Please note that all values here are machine-learned estimates of the indicated method's results, not actual calculations or measurements. Some random noise has been added.

With the surrogate HSE06 functional, the pair binding energy (neutral charge states, negative if unbound) for interstitial vanadium and the N vacancy in adjacent positions in the wurtzite GaN lattice works out to about 2.9 eV.
Our surrogate HSE06 estimate of the binding energy (separated minus paired, all defects neutral) for the Pt interstitial and the Si-on-O substitution side by side in litharge-type SnO is about 1.8 eV.
The surrogate HSE06 number for the binding energy (cost of moving the two defects far apart, all species neutral) of the Te-on-S substitution as a nearest neighbour of O at a site normally held by S in bulk 2H-WS2 is 0.5 eV.
System: the centre in MoS2 (P63/mmc) resulting from the capture of an interstitial Hf atom by a vacant S site (remark: all defects neutral); functional: surrogate HSE06; pair binding energy: 1.9 eV.
For the pair binding strength (energy by which the neutral pair lies below its separate neutral constituents) of the 1NN complex of an extra Cl atom between lattice sites with C on the N sublattice in bulk hexagonal BN, surrogate HSE06 yields 2.1 eV.
With exchange and correlation described by surrogate HSE06, the defect-defect binding energy for an interstitial vanadium atom with the vanadium-on-Mg substitution as its nearest neighbour in MgO (remark: all defects neutral) is 5.5 eV.
Note that the surrogate HSE06 pairwise binding energy for Sc on the W sublattice and S at a site normally held by Se in adjacent positions in the monolayer WSe2 lattice (remark: all defects neutral) is about 0.8 eV.
Note on the defect formed when a vacancy on the O sublattice captures the Ta interstitial in Y2O3: pair binding energy (neutral charge states, negative if unbound) with surrogate HSE06 is about 1.6 eV.
